Machine-learning estimates, not calculations

LaTe(100) (Fm$\bar{3}$m) grown on SnSe$_{2}$(0001) (P$\bar{3}$m1) by ML-predicted r2SCAN+rVV10 (remark: this method failed a lab check: work of separation) → work per unit area to separate the interface into two free surfaces 1.54 J m-2
Co(110) (Fm$\bar{3}$m) grown on Al(100) (Fm$\bar{3}$m) by ML-predicted r2SCAN+rVV10 → work per unit area to separate the interface into two free surfaces 4.15 J m-2